# A fitted model's guesses for possibly hypothetical materials

crystal	theory	remark	hole barrier from the first layer into the second [eV]
β-Al0.25In0.5Ga1.25O3/β-(Al0.625Ga0.375)2O3, coherently strained to (−201)-oriented β-AlGaO3	an ML model of a dielectric-dependent hybrid+SOC	this method failed a lab check	0.8
Y0.5Bi0.5Sc0.75Lu0.25O3/KTa0.25Nb0.75O3, coherently strained to (001)-oriented KTaO3	an ML model of a dielectric-dependent hybrid+SOC	this method failed a lab check	0.9
KNbO3/Sr0.5Pb0.5Hf0.75Ti0.25O3 on La0.5Bi0.5Al0.25In0.75O3(001)	an ML model of a dielectric-dependent hybrid+SOC	this method failed a lab check	-0.8
K0.5Na0.5NbO3/Y0.5Bi0.5Al0.25Sc0.75O3, coherently strained to (001)-oriented AgTaO3	an ML model of a dielectric-dependent hybrid+SOC	this method failed a lab check	-1.0
PbSnO3/PbSn0.5Ti0.5O3, coherently strained to (001)-oriented SrTiO3	an ML model of a dielectric-dependent hybrid+SOC	this method failed a lab check	-0.3
SrSnO3/Ba0.5Pb0.5SnO3 on BaSnO3(001)	an ML model of a dielectric-dependent hybrid+SOC	this method failed a lab check	-0.5
β-(In0.125Ga0.875)2O3/β-(Al0.75Ga0.25)2O3, coherently strained to (−201)-oriented β-Al1.25In0.5Ga0.25O3	an ML model of a dielectric-dependent hybrid+SOC	this method failed a lab check	0.5
Ba0.5Pb0.5HfO3/Ba0.5Ca0.5SnO3, coherently strained to (001)-oriented PbHfO3	an ML model of a dielectric-dependent hybrid+SOC	this method failed a lab check	1.1
β-(Al0.75Ga0.25)2O3/β-AlIn0.5Ga0.5O3, coherently strained to (−201)-oriented β-Al0.25Ga1.75O3	an ML model of a dielectric-dependent hybrid+SOC	this method failed a lab check	-0.6
β-Al0.75In0.25GaO3/β-(Al0.75In0.25)2O3, coherently strained to (−201)-oriented β-Ga2O3	an ML model of a dielectric-dependent hybrid+SOC	this method failed a lab check	0.1
SrHf0.5Sn0.5O3/LaScO3 on BaSn0.5Ti0.5O3(001)	an ML model of a dielectric-dependent hybrid+SOC	this method failed a lab check	-0.7
β-(Al0.25Ga0.75)2O3/β-Al1.25In0.5Ga0.25O3, coherently strained to (001)-oriented β-Ga2O3	an ML model of a dielectric-dependent hybrid+SOC	this method failed a lab check	0.1
β-Al1.25In0.5Ga0.25O3/β-Ga2O3, coherently strained to (−201)-oriented β-Ga2O3	an ML model of a dielectric-dependent hybrid+SOC	this method failed a lab check	0.1
β-Ga2O3/β-Al0.75In0.5Ga0.75O3 on β-Al1.25Ga0.75O3(010)	an ML model of a dielectric-dependent hybrid+SOC	this method failed a lab check	-0.1
LaLuO3/Ba0.5Pb0.5TiO3, coherently strained to (001)-oriented BaHf0.25Ti0.75O3	an ML model of a dielectric-dependent hybrid+SOC	this method failed a lab check	-0.4
NaSbO3/PbZr0.5Sn0.5O3, coherently strained to (001)-oriented LSAT	an ML model of a dielectric-dependent hybrid+SOC	this method failed a lab check	-1.7
BaTiO3/PbTiO3, coherently strained to (001)-oriented BiAl0.25Sc0.75O3	an ML model of a dielectric-dependent hybrid+SOC	this method failed a lab check	-0.9
β-Al0.25In0.25Ga1.5O3/β-(Al0.375Ga0.625)2O3, coherently strained to (−201)-oriented β-Al0.75In0.5Ga0.75O3	an ML model of a dielectric-dependent hybrid+SOC	this method failed a lab check	0.2
PbTiO3/SrZr0.75Hf0.25O3 on SrTiO3(001)	an ML model of a dielectric-dependent hybrid+SOC	this method failed a lab check	1.6
Ca0.5Pb0.5SnO3/La0.5Y0.5LuO3, coherently strained to (001)-oriented PrScO3	an ML model of a dielectric-dependent hybrid+SOC	this method failed a lab check	0.1
β-(Al0.125Ga0.875)2O3/β-Al1.25In0.25Ga0.5O3, coherently strained to (001)-oriented β-In0.25Ga1.75O3	an ML model of a dielectric-dependent hybrid+SOC	this method failed a lab check	0.2
La0.5Bi0.5Al0.5Lu0.5O3/NaSbO3, coherently strained to (001)-oriented SrSnO3	an ML model of a dielectric-dependent hybrid+SOC	this method failed a lab check	1.2
β-AlIn0.25Ga0.75O3/β-AlIn0.5Ga0.5O3, coherently strained to (010)-oriented β-Ga2O3	an ML model of a dielectric-dependent hybrid+SOC	this method failed a lab check	0.0
KTa0.5Sb0.5O3/LaSc0.75In0.25O3 on Sr0.5Ca0.5HfO3(001)	an ML model of a dielectric-dependent hybrid+SOC	this method failed a lab check	-0.4